Machine-learning estimates, not calculations

Compound, Functional, Remark, Work of separation [J/m²]
BaPd (010) [Cmcm]/Tm (0001) [P6₃/mmc] interface, surrogate r2SCAN+rVV10, -, 1.43
In (101) [I4/mmm]/Tb₂O₂Te (101) [I4/mmm] interface, surrogate r2SCAN+rVV10, this method failed a lab check: work of separation, 0.77
Ni₂In₃ (011̄1) [P3̄m1]/TiW (110) [Fd3̄m] [bcc (110)] interface, surrogate r2SCAN+rVV10, -, 3.2
Cmmm Nb5B6(010) on Ibam Ba2ZnBi2(010), surrogate r2SCAN+rVV10, this method failed a lab check: work of separation, 1.59
PbI₂ (0001) [P6₃mc]/MgAl₂Se₄ (0001) [R3̄m] interface, surrogate r2SCAN+rVV10, -, 0.17
Ima2 Ca2Ga2O5(010) on R-3 ZnPtF6(01-12), surrogate r2SCAN+rVV10, -, 1.4
Rh₂P (111) [Fm3̄m]/Ti₃AlN (111) [Pm3̄m] interface, surrogate r2SCAN+rVV10, -, 3.9
Pnma SrHfO3(001) on R3m MoS2(0001), surrogate r2SCAN+rVV10, -, 0.38
Ti₂O₃ (112̄0) [R3̄c]/Ta₂Se (001) [P4/nmm] interface, surrogate r2SCAN+rVV10, -, 0.43
W₂B (001) [I4/mcm]/CuS₂ (100) [Pa3̄] interface, surrogate r2SCAN+rVV10, -, 4.7
FeNi (101) [P4/mmm]/TaO₂ (110) [P4₂/mnm] interface, surrogate r2SCAN+rVV10, -, 1.99
Co₂AlSi₂ (112̄0) [P3̄m1]/NaF (100) [Fm3̄m] interface, surrogate r2SCAN+rVV10, this method failed a lab check: work of separation, 0.41